Crystal & Method & Remark & Work of separation [J/m²] \\
\hline
HfH₂ (101) covered by HfSiS (001) & ML-r2SCAN+rVV10 & this method failed a lab check & 1.06 \\